Learned estimates of DFT results for materials that may not exist (not calculations)

ordered PtTe0.5Se0.5 in R3m / ML-r²SCAN / shear modulus: 20.9 GPa
Cu5(HF2)2F8 in C2/m / ML-r²SCAN / shear modulus: 25.4 GPa
GdBiCuO4 in I4mm / ML-r²SCAN+U / shear modulus: 55 GPa
InGa2SiGeTeS3 in Pmm2 / ML-r²SCAN+D4 / shear modulus: 19.2 GPa
Al6SiTe3O20 in Cmmm / ML-r²SCAN / shear modulus: 149 GPa
Y2Ti4Cr2Si13 in C222 / ML-r²SCAN / shear modulus: 108 GPa
NbCoAs in Pnma / ML-r²SCAN / shear modulus: 97 GPa
Nb10Cu3Pd15Rh2 in P-3m1 / ML-r²SCAN / shear modulus: 72 GPa
MgSb2As2S7 in P-1 / ML-r²SCAN+rVV10 / shear modulus: 14.4 GPa
Ba4Ni5O10 in P-1 / ML-r²SCAN+U / shear modulus: 42.7 GPa
SrY2Ti2C10 in P321 / ML-r²SCAN / shear modulus: 69 GPa
Ba3La42Co14Pd7Pt in I-42m / ML-r²SCAN+rVV10 / shear modulus: 11.7 GPa
TlPbSe in P3m1 / ML-r²SCAN+rVV10 / shear modulus: 12.8 GPa
Cs2PtGe2 in Cmcm / ML-r²SCAN+rVV10 / shear modulus: 10.4 GPa
TiIr3B4 in P63/m / ML-r²SCAN / shear modulus: 114 GPa
RbLaV2O7 in R3m / ML-r²SCAN / shear modulus: 19.8 GPa